Estimated by a model fitted to DFT

At the ML-predicted HSE06 level, interstitial O next to the Cu_i defect in silicon shows a binding energy (positive if they attract) (Cu_i(+1) + O_i(0) → Cu_i–O_i(+1)) of 0.28 eV.

At the ML-HSE06 level, Be on Si's site next to Sr on Si's site in zinc-blende SiGe (space group F-43m) (an ordered alloy) shows a binding energy (positive if they attract) (Be_Si(-2) + Sr_Si(0) + h⁺ → Be_Si–Sr_Si(-1)) of 0.78 eV.

According to ML-estimated HSE06, the I_O-V_O pair in cubic Y2O3 has a binding energy (positive if they attract) (between neutral defects) of 0.94 eV.

At the ML-predicted HSE06 level, Ag on Hf's site next to Ba on Hf's site in monoclinic HfO2 shows a complex binding energy, Ag_Hf(-1) + Ba_Hf(-2) → Ag_Hf–Ba_Hf(-3) of 0.99 eV.